Surrogate-model predictions for possibly hypothetical materials

We ran ML-r²SCAN on V₁₆Zn₃Ge₅ in P4/mmm and found that its modulus of the electron spin polarization P(EF) is 0.5 %. When Ni3As in R-3m is calculated with ML-r²SCAN, the modulus of the electron spin polarization P(EF) is 3.1 %. We ran ML-r²SCAN on Er₂Fe₃B₆ in Cmmm (remark: 4f moments left out) and found that its modulus of the electron spin polarization P(EF) is 0.0 %. We ran ML-r²SCAN on Co5TiO4 in P63/mmc and found that its modulus of the electron spin polarization P(EF) is 0.7 %. When Ni₅Co₂₄ in I-43m is calculated with ML-r²SCAN, the modulus of the electron spin polarization P(EF) is 75.7 %. We ran ML-PBEsol on MnMo₃₅N₁₈ in Cm and found that its modulus of the electron spin polarization P(EF) is 1.9 %. We ran ML-r²SCAN on PaFeReV₂ in P4/nmm and found that its modulus of the electron spin polarization P(EF) is 1.3 %. When Mn₈Ge in R-3m is calculated with ML-r²SCAN, the modulus of the electron spin polarization P(EF) is 2.6 %. When CoPd₅Pb₂La₂S₄ in C2 is calculated with ML-r²SCAN, the modulus of the electron spin polarization P(EF) is 1.3 %. We ran ML-r²SCAN on Zn2SbAsRu2 in I41/acd and found that its modulus of the electron spin polarization P(EF) is 2.7 %. We ran ML-r2SCAN+rVV10 on TiCr₃As₃ in C2/m and found that its modulus of the electron spin polarization P(EF) is 0.9 %. When V₁₀Si₆B in P-31m is calculated with ML-r²SCAN, the modulus of the electron spin polarization P(EF) is 2.1 %.